Machine-learning estimates, not calculations

Task: estimate the surrogate r2SCAN+rVV10 result for WN(10-10) grown on ZnP2(001) (remark: this method failed a lab check: work of separation).
Answer: work of separation 0.51 J/m²

Q: What does surrogate r2SCAN+rVV10 give for WB(001) grown on Cu2O(110) (remark: this method failed a lab check: work of separation)?
A: The work of separation is 2.11 J/m².